Estimated by a model fitted to DFT

| compound | system | method | fixed-charge binding energy for Cu_Hf(0) + W_Hf(+2) → Cu_Hf–W_Hf(+2) [eV] |
|---|---|---|---|
| polar orthorhombic HfO2 | copper replacing a hafnium atom next to tungsten substituting for hafnium | estimated HSE06 | 0.48 |